Estimates for ideal, clean interfaces

When P4/mbm V3B2(100) on P4/mmm MnPt(101) is calculated with ML-estimated r2SCAN+rVV10, the separation work is 4.23 J/m^2. When CuAu (101) bonded to N-terminated TaN (10$\bar{1}$2) (tungsten carbide type) is calculated with ML-estimated r2SCAN+rVV10 (remark: this method has passed no lab check, and failed one on pairs that react), the ideal work of separation (W$_{sep}$) is 1.52 J/m^2. We ran ML-estimated r2SCAN+rVV10 on Au(001) on Si-ended Mo5Si3(110) (W5Si3 structure) (remark: this method has passed no lab check, and failed one on pairs that react) and found that its ideal work of separation (W$_{sep}$) is 2.38 J/m^2. When I4/mmm Pa(101) on P63/mmc Mg(10-10) is calculated with ML-estimated r2SCAN+rVV10, the separation work is 2.08 J/m^2. When a TiB$_{2}$ (10$\bar{1}$1)/K$_{2}$S (111) junction is calculated with ML-estimated r2SCAN+rVV10 (remark: this method failed a lab check: work of separation), the separation work is 0.44 J/m^2. When a hexagonal NbN (10$\bar{1}$2)/CaSe (100) junction is calculated with ML-estimated r2SCAN+rVV10 (remark: this method failed a lab check: work of separation), the separation work is 1.84 J/m^2. When Pm-3m HoTl(110) on Fdd2 Y3Ge5(010) is calculated with ML-estimated r2SCAN+rVV10, the separation work is 1.81 J/m^2. We ran ML-estimated r2SCAN+rVV10 on a Ti$_{3}$Al (0001)/Ti$_{3}$InN (111) junction and found that its separation work is 4.71 J/m^2. When P63/mmc Co(10-11) on Pn-3m SiC2N4(100) is calculated with ML-estimated r2SCAN+rVV10 (remark: this method failed a lab check: work of separation), the separation work is 1.05 J/m^2. When a PdCoO$_{2}$ (01$\bar{1}$2)/ZnSiAs$_{2}$ (101) junction is calculated with ML-estimated r2SCAN+rVV10 (remark: this method failed a lab check: work of separation), the separation work is 0.72 J/m^2. We ran ML-estimated r2SCAN+rVV10 on a ZrIr$_{3}$ (100)/WSe$_{2}$ (0001) junction (remark: this method failed a lab check: work of separation) and found that its separation work is 1.58 J/m^2. When a Zr (0001)/LaVO$_{4}$ (010) junction is calculated with ML-estimated r2SCAN+rVV10 (remark: this method failed a lab check: work of separation), the separation work is 2.36 J/m^2. When C2/m NbTe2(20-1) on P212121 BaSiO3(001) is calculated with ML-estimated r2SCAN+rVV10 (remark: this method failed a lab check: work of separation), the separation work is 0.31 J/m^2. We ran ML-estimated r2SCAN+rVV10 on P4/nmm ZrSiS(001) on Pm-3m SrTiO3(100) (remark: this method failed a lab check: work of separation) and found that its separation work is 0.58 J/m^2. We ran ML-estimated r2SCAN+rVV10 on a Sc$_{2}$C (01$\bar{1}$1)/AgGaS$_{2}$ (110) junction (remark: this method failed a lab check: work of separation) and found that its separation work is 2.18 J/m^2. We ran ML-estimated r2SCAN+rVV10 on a BaAg$_{2}$ (011)/monoclinic MoO$_{2}$ (100) junction and found that its separation work is 1.24 J/m^2. When a MgAl$_{2}$O$_{4}$ (100)/LaCuOS (001) junction is calculated with ML-estimated r2SCAN+rVV10, the separation work is 1.81 J/m^2. We ran ML-estimated r2SCAN+rVV10 on a TiGa$_{3}$ (112)/cubic ZrO$_{2}$ (110) junction (remark: this method failed a lab check: work of separation) and found that its separation work is 1.56 J/m^2. We ran ML-estimated r2SCAN+rVV10 on an YMg (100)/Sr$_{2}$In$_{2}$O$_{5}$ (100) junction (remark: this method failed a lab check: work of separation) and found that its separation work is 4.37 J/m^2. When a HfMo$_{2}$ (110)/tetragonal YSi$_{2}$ (001) junction is calculated with ML-estimated r2SCAN+rVV10, the separation work is 4.14 J/m^2. When Pt (111) bonded to pseudobrookite-structured Ta$_{3}$N$_{5}$ (011) is calculated with ML-estimated r2SCAN+rVV10 (remark: this method failed its lab check), the ideal work of separation (W$_{sep}$) is 1.88 J/m^2. We ran ML-estimated r2SCAN+rVV10 on CuPd(110) on SnO2-ended BaSnO3(001) (cubic perovskite structure) (remark: this method failed a lab check: a work of adhesion's change between two substrates) and found that its ideal work of separation (W$_{sep}$) is 1.82 J/m^2. When a HgIn (01$\bar{1}$2)/TbMg (100) junction is calculated with ML-estimated r2SCAN+rVV10, the separation work is 2.39 J/m^2. We ran ML-estimated r2SCAN+rVV10 on Pm-3m Ba3SnO(100) on P63/mmc Ta2GaC(0001) and found that its separation work is 2.09 J/m^2.